orthorhombic KCuCdTe2 (Pnma, #62), (101) surface plane, from the bulk band edges by ML-hybrid DFT (HSE06) -> IP 4.2 eV
Ra3Te2O9 (P63/mmc), (20-27) surface, from the bulk band edges by ML-DFT (r2SCAN) -> IP 5.6 eV
triclinic CoTa2F12 (P-1, #2), (001) surface plane, from the bulk band edges by ML-hybrid DFT (HSE06) -> IP 9.6 eV
rhombohedral Rb3AgSe2 (R-3c, #167), (01-18) surface plane, from the bulk band edges by ML-hybrid DFT (HSE06) -> IP 3.9 eV
monoclinic Pr4Sc3AlO12 (P2/m, #10), (001) surface plane, from the bulk band edges by ML-hybrid DFT (HSE06) (remark: 4f levels left out) -> IP 6.4 eV
monoclinic Ni(VO)2(SbO4)2 (P21/c, #14), (100) surface plane, from the bulk band edges by ML-hybrid DFT (HSE06) -> IP 7.5 eV
monoclinic Cu4WO5 (C2, #5), (110) surface plane, from the bulk band edges by ML-DFT (r2SCAN) -> IP 5.2 eV
orthorhombic Tl3VSe4 (Pnma, #62), (101) surface plane, from the bulk band edges by ML-hybrid DFT (HSE06) -> IP 5.4 eV
monoclinic Sc2GeO5 (C2/c, #15), (110) surface plane, from the bulk band edges by ML-DFT (r2SCAN) -> IP 7.8 eV
triclinic FeMg2(ScO3)2 (P-1, #2), (001) surface plane, from the bulk band edges by ML-hybrid DFT (HSE06) -> IP 4.5 eV
sodalite-type Mg4P6N12S, (100) surface plane, from the bulk band edges by ML-hybrid DFT (HSE06) -> IP 7.0 eV
rhombohedral SrBiO3 (R-3, #148), (3-2-12) surface plane, from the bulk band edges by ML-DFT (r2SCAN) -> IP 4.4 eV
rhombohedral Ca2Pt3O8 (R-3m, #166), (20-25) surface plane, from the bulk band edges by ML-DFT (r2SCAN) -> IP 5.2 eV
rhombohedral SrCrF6 (R-3m, #166), (10-10) surface plane, from the bulk band edges by ML-r²SCAN+U -> IP 8.5 eV
rhombohedral MgNiScTaO6 (R3, #146), (0001) surface plane, from the bulk band edges by ML-hybrid DFT (HSE06) -> IP 6.4 eV
triclinic Ni2MnGeO6 (P1, #1), (101) surface plane, from the bulk band edges by ML-r²SCAN+U -> IP 6.3 eV
GeO2 (I4mm), (100) surface, from the bulk band edges by ML-DFT (r2SCAN) -> IP 8.9 eV
monoclinic SrNd2Ga2O7 (P21/c, #14), (010) surface plane, from the bulk band edges by ML-hybrid DFT (HSE06) (remark: 4f levels left out) -> IP 7.1 eV
tetragonal Ti2FeNiSb2 (I-42d, #122), (110) surface plane, from the bulk band edges by ML-hybrid DFT (HSE06) -> IP 4.6 eV
ZnBeO2 (I-42d), (001) surface, from the bulk band edges by ML-hybrid DFT (HSE06) -> IP 7.1 eV
orthorhombic CdSe2 (Pnnm, #58), (010) surface plane, from the bulk band edges by ML-hybrid DFT (HSE06) -> IP 5.3 eV
rhombohedral RbAuF6 (R-3, #148), (11-20) surface plane, from the bulk band edges by ML-DFT (r2SCAN) -> IP 9.6 eV
rhombohedral RaBiO3 (R3, #146), (11-23) surface plane, from the bulk band edges by ML-DFT (r2SCAN) -> IP 4.6 eV
tetragonal PdSe (P42/mmc, #131), (101) surface plane, from the bulk band edges by ML-hybrid DFT (HSE06) -> IP 6.1 eV